Estimated by a model fitted to DFT

rhombohedral YOF (yttrium oxyfluoride) [R-3m, No. 166], vacancy-mediated cadmium diffusion on the yttrium sublattice, rhombohedral, -4 charge state by ML-predicted DFT-r2SCAN → migration barrier 2.75 eV
CdTe (cadmium telluride), vacancy-mediated tin diffusion on the cadmium sublattice, -2 charge state by ML-estimated DFT-HSE06 → migration barrier 1.41 eV
AlAs (aluminum arsenide), interstitial iodine diffusion, +1 charge state by surrogate DFT-r2SCAN → migration barrier 1.31 eV
cubic Cu2O (cuprous oxide) [Pn-3m, No. 224], interstitial platinum diffusion, cuprite, neutral by ML-estimated DFT-r2SCAN → migration barrier 0.81 eV